Surrogate-model predictions for possibly hypothetical materials.

At the ML-DFT-r2SCAN level, amorphous Al42Si33Ba25 oxide (remark: a learned potential made the glass) shows a static dielectric constant of 8.4.

At the ML-DFT-r2SCAN level, amorphous Al16S73Se11 (remark: a learned potential made the glass) shows a static dielectric constant of 6.17.

According to ML-DFT-r2SCAN, amorphous Ga52W24Se24 oxide (remark: a learned potential made the glass) has a static dielectric constant of 8.7.

At the ML-DFT-r2SCAN level, amorphous As0.45Te0.29Si0.26 (remark: a learned potential made the glass) shows a static dielectric constant of 13.9.

According to ML-DFT-r2SCAN, amorphous Ga0.39Si0.21Ge0.2Te0.2 (remark: a learned potential made the glass) has a static dielectric constant of 19.5.

According to ML-DFT-r2SCAN, amorphous Se0.64Sb0.21Ge0.15 (remark: a learned potential made the glass) has a static dielectric constant of 14.7.

At the ML-DFT-r2SCAN level, amorphous hafnium lutetium oxynitride (Hf0.88Lu0.12O1.181N0.506) (remark: a learned potential made the glass) shows a static dielectric constant of 22.3.

According to ML-DFT-r2SCAN, amorphous Mg79W21 oxide (remark: a learned potential made the glass) has a static dielectric constant of 11.7.

According to ML-DFT-r2SCAN, amorphous Ga0.46Zn0.35W0.11In0.08O1.49 (remark: a learned potential made the glass) has a static dielectric constant of 12.8.

At the ML-DFT-r2SCAN level, amorphous Hf0.78Mg0.16La0.06Ox (remark: a learned potential made the glass) shows a static dielectric constant of 18.8.

According to ML-DFT-r2SCAN, amorphous Ti0.77Bi0.23Ox (remark: a learned potential made the glass) has a static dielectric constant of 32.8.

According to ML-DFT-r2SCAN, amorphous Si0.43Sn0.37Ge0.11W0.09O2.09 (remark: a learned potential made the glass) has a static dielectric constant of 7.6.

At the ML-DFT-r2SCAN level, amorphous La60Hf22Ti18 oxide (remark: a learned potential made the glass) shows a static dielectric constant of 23.8.

According to ML-DFT-r2SCAN, amorphous Si0.45Zn0.3B0.25O1.57 (remark: a learned potential made the glass) has a static dielectric constant of 5.69.

At the ML-DFT-r2SCAN level, amorphous Ge0.35Se0.28Sb0.25Te0.12 (remark: a learned potential made the glass) shows a static dielectric constant of 28.8.

According to ML-DFT-r2SCAN, amorphous Te0.36Zr0.33Al0.31O1.85 (remark: a learned potential made the glass) has a static dielectric constant of 15.4.

According to ML-DFT-r2SCAN, amorphous Nb0.91Si0.09Ox (remark: a learned potential made the glass) has a static dielectric constant of 21.1.

At the ML-DFT-r2SCAN level, amorphous Si53Al26Zr21 oxide (remark: a learned potential made the glass) shows a static dielectric constant of 7.09.

According to ML-DFT-r2SCAN, amorphous tungsten calcium aluminum oxynitride (W0.48Ca0.3Al0.22O1.101N0.646) (remark: a learned potential made the glass) has a static dielectric constant of 13.0.

At the ML-DFT-r2SCAN level, amorphous Te0.46Ge0.34Sn0.2 (remark: a learned potential made the glass) shows a static dielectric constant of 39.1.

At the ML-DFT-r2SCAN level, amorphous Mo85Hf15 oxide (remark: a learned potential made the glass) shows a static dielectric constant of 12.7.

At the ML-DFT-r2SCAN level, amorphous Zn44Sb40Ga16 oxide (remark: a learned potential made the glass) shows a static dielectric constant of 14.2.

According to ML-DFT-r2SCAN, amorphous Pb51La49 oxide (remark: a learned potential made the glass) has a static dielectric constant of 20.7.

At the ML-DFT-r2SCAN level, glassy indium titanium germanium oxide (Ti/(In+Ti+Ge) = 0.2, Ge/(In+Ti+Ge) = 0.08) (remark: a learned potential made the glass) shows a static dielectric constant of 17.7.